B4 N3 Pt4 Sc3 in I4/mmm
functional: ML-r2SCAN
interband ε2 (1.5 eV): 10.5

In3 Sn5 Sr1 in P6_3/mcm
functional: ML-r2SCAN
interband ε2 (1.5 eV): 40.4

Ag2 Ba5 Sn1 in I4/mcm
functional: ML-r2SCAN
interband ε2 (1.5 eV): 15.9

In4 Ir4 Sn6 Y7 Zr1 in P3m1
functional: ML-r2SCAN
interband ε2 (1.5 eV): 17.9

ZrB2 in R-3m
functional: ML-r2SCAN
interband ε2 (1.5 eV): 23.3

Rh4 Y11 Zn9 in Cmmm
functional: ML-r2SCAN
interband ε2 (1.5 eV): 19.2

Ga1 Zn5 in Cmmm
functional: ML-r2SCAN
interband ε2 (1.5 eV): 14.6

Ag1 Ba3 In2 in P4/mmm
functional: ML-r2SCAN
interband ε2 (1.5 eV): 15.1

Sr31Al7In21Ni2Rh7 in P-6m2
functional: ML-r2SCAN
interband ε2 (1.5 eV): 20.7

TiNiB in P63/mmc
functional: ML-r2SCAN
interband ε2 (1.5 eV): 26.7

Nd6ThTa8Ti2Si4 in Cmce
functional: ML-r2SCAN
interband ε2 (1.5 eV): 27.4

Al5 V2 Zn3 in Ibam
functional: ML-r2SCAN
interband ε2 (1.5 eV): 28.4

Al3 Cu4 In2 in C2/m
functional: ML-r2SCAN
interband ε2 (1.5 eV): 32.8

In5 Ir2 La1 in Immm
functional: ML-r2SCAN
interband ε2 (1.5 eV): 22.4

Mo3 Pt9 V2 Zn6 Zr20 in P3m1
functional: ML-r2SCAN
interband ε2 (1.5 eV): 29.8

Ca1 Np2 O9 Rb3 in P-3m1
functional: ML-r2SCAN
interband ε2 (1.5 eV): 0.283

Ba1 Mg2 Zn2 in P2_1/m
functional: ML-r2SCAN
interband ε2 (1.5 eV): 20.1

F2 Pt1 Tl1 in R-3m
functional: ML-r2SCAN+U+rVV10
interband ε2 (1.5 eV): 1.29

Ag4 Hf3 Sc2 W1 Zn8 in P4mm
functional: ML-r2SCAN
interband ε2 (1.5 eV): 25.8

Nb1 Rh1 Ti1 in C2/m
functional: ML-r2SCAN
interband ε2 (1.5 eV): 38.7

Cu1 Ir4 Mg5 in P4/mmm
functional: ML-r2SCAN
interband ε2 (1.5 eV): 16.7

ZnIn7 in Fm-3m
functional: ML-r2SCAN
interband ε2 (1.5 eV): 27.2

Co3 Si2 Y1 in P6_3/mmc
functional: ML-r2SCAN
interband ε2 (1.5 eV): 19.9

Al2 Au2 Ni1 Pd1 Ti2 in P3m1
functional: ML-r2SCAN
interband ε2 (1.5 eV): 20.1

As2 Lu3 N4 Y3 in Cm
functional: ML-r2SCAN
interband ε2 (1.5 eV): 5.26

Ge1 Pd2 Sn1 in P2_1/m
functional: ML-r2SCAN
interband ε2 (1.5 eV): 24.7

Al2 Ca7 Ga1 Pd9 Pt4 Sn12 in R3m
functional: ML-r2SCAN
interband ε2 (1.5 eV): 17.2

B4 Pd4 Zr1 in Pm
functional: ML-r2SCAN
interband ε2 (1.5 eV): 22.0

Mg4 Pd5 Zn1 in P4/mmm
functional: ML-r2SCAN
interband ε2 (1.5 eV): 10.0

In2 S2 Sc3 in C2/m
functional: ML-r2SCAN
interband ε2 (1.5 eV): 18.9

Mn10 Ni5 Rh18 Sb3 in P2/m
functional: ML-r2SCAN
interband ε2 (1.5 eV): 29.8

ScTiSi in P-62m
functional: ML-r2SCAN
interband ε2 (1.5 eV): 22.2